Estimated by a model fitted to DFT

Crystal & Symmetry & Case & Functional & Remark & ε(0/-) − E$_v$ [eV] \\
\hline
4H-SiC & P63mc & B on C's site next to Zn on Si's site & estimated DFT-HSE06 & shallow levels aren't counted & 0.49 \\